Values estimated by a neural network (not calculations).

Calculations on Sr2Ni3GaAl4 (P-4m2) with ML-r2SCAN yield a Debye temperature of 302 K.
Calculations on La2AgAu (P4/mmm) with ML-r2SCAN yield a Debye temperature of 162 K.
Calculations on NiB2 (P63/mmc) with ML-r2SCAN yield a Debye temperature of 755 K.
Calculations on B1 gadolinium arsenide with ML-r2SCAN yield a Debye temperature of 301 K.
With ML-r2SCAN, we obtain for Rb4YSc3Se8 (I41md) a Debye temperature of 250 K.
Calculations on C40H24F4K2O8Rh2 (P-1) with ML-r2SCAN+rVV10 yield a Debye temperature of 239 K.
With ML-r2SCAN, we obtain for Y6NiAl5 (Cmcm) a Debye temperature of 327 K.
With ML-r2SCAN, we obtain for Pd6NiAs2 (Pmm2) a Debye temperature of 241 K.
With ML-r2SCAN, we obtain for IrNi4 (R-3m) a Debye temperature of 449 K.
Calculations on La9CSb5O4 (P4/n) with ML-r2SCAN yield a Debye temperature of 253 K.
With ML-r2SCAN, we obtain for Sr(AsF6)F (P-1) a Debye temperature of 273 K.
With ML-r2SCAN+rVV10, we obtain for BaMgAgSb2 (I-4m2) a Debye temperature of 175 K.